Estimates, from a fitted model

# ML-estimated shear modulus [GPa]; ML-estimated Debye temperature [K]; ML-estimated bulk modulus [gigapascals]; ML-estimated Young's modulus [GPa]; ML-estimated highest phonon frequency [meV]
Ta₅Ge₄ 100 355 198 261 37.0
V₂NbSbO₈ 51 438 92 129 117
Rh₃C₂ (Pnma, #62) 78 384 247 202 90.6
Cu₃Sr₂YO₇ 67 444 118 169 74.1
Eu2CdSb2 24 190 41.1 60 19.7
Al₂Y₂SrO₇ 110 655 176 264 93.0
Au₂Al₃ 43 286 117 118 37.4
yttrium oxytelluride (Y₂O₂Te) 43 323 88 108 61.5
Sr₅Sb₃TaO₁₅ 66 437 133 170 104
Ti0.7522Pt0.1328Cr0.112O0.0018 65 381 148 176 40.9
In₈Fe₄Er 43 265 87 111 28.8
AlGeMo 100 450 156 253 48.3
Cd3Sb1.99Te0.01 13 147 44.9 34.7 19.0
As₂CPb 21 182 44.5 54 114
Pr₅ZnYO₁₀ 56 384 136 146 77.4
Co₂Sc₃Sr₆F₂₃O 35 395 77 88 71.2
Ga0.56Al0.24Co6.32W0.88 90 433 211 249 37.3
KN₅O₈ 8 241 17.7 21.3 204
Ca13Ga6H8N12 45 448 66 109 209
Ag₃C 31 225 101 85 72.9
Pb₀.₅Sr₀.₅O (Fm3̄m, #225) 39 273 79 100 40.8
Ga₆FeGd₂ 50 303 85 125 32.3
Fe₂SrGd₂O₇ 73 440 160 186 84.3
K4Cu5F14 27 346 52 69 64.5
Zr₀.₉Ta₀.₁C₀.₉₈ 180 684 230 418 72.0
Y₀.₆Er₀.₄ 25 204 42.6 63 17.7
TlRbF₄ 14 192 39.0 35.4 53.9
CdTlH₃ 10 158 19.8 26.0 157
ordered Sn₀.₂₅Si₀.₇₅S 20 284 35.2 48.3 64.1
Al₅Zr 69 538 99 169 46.8
Co₀.₉₂₉H₀.₀₁₆C₀.₀₇₁O₁.₉₇₂ 33 389 68 86 142